Estimates, from a fitted model

Columns: ML-estimated forbidden gap [eV]; ML-estimated Debye temperature θ_D [K]; ML-estimated Young's modulus [GPa]
KZnPS4, 3.55 240 29.6
CsTa₃(TeO₆)₂, 3.88 300 113
Br₁₂ReTe₂, 1.70 120 15.5
Cd0.9Mg0.1Te, 1.71 160 36.4
Ca5SSe3.25Te0.75, 3.57 310 81
Pbca PtSeO, 0.98 230 89
Bi₂B₄O₉, 3.81 350 82
Cd₀.₉₆Zn₀.₀₄SnAs₂, 0.29 230 64
LiAl2AgTe4, 2.47 200 42.3
Ba2La0.05Mn2.95Sb2O2, 0.77 220 79
Cs3EuBr6, 2.58 110 14.4
AsLi(IO4)2, 4.01 280 53
Ca2HfTl3Bi3Se10, 0.73 180 54
La₄CeSbS₉, 1.82 280 77
BeSbO₃, 3.64 450 131
Li3ErO3, 6.22 560 166
CeB66, 1.01 1200 393
NdAgS₂, 2.15 250 70
Ge₀.₉₇Sn₀.₀₃Se, 1.13 220 44.1
CsSn₀.₁₂Ge₀.₈₈Br₃, 2.36 140 19.9
C2/c Ba₃Bi₂Sb₄O₁₆, 2.91 350 127
Ge₀.₈₅Sn₀.₁₅Se, 1.04 210 40.7
Cu₂.₀₅Mn₀.₈₈₂Co₀.₀₉₈Sn₀.₉₉Se₄, 1.25 220 54
Cs₂PdC₄N₄Cl₂, 3.73 150 15.1
RbI3, 1.69 91 10.1
Mg₂SnSe₄, 1.77 240 58
Au₂Cd₄O₃, 1.21 190 67
Zn0.2Co0.8GeTe, 0.50 290 117
Ho₀.₀₁Pr₀.₉₉In₃S₆, 1.11 270 72
LiHg₂AsS₄, 2.17 190 40.3
PCSF11, 7.25 180 11.7
LaBi2BrO4, 2.22 260 85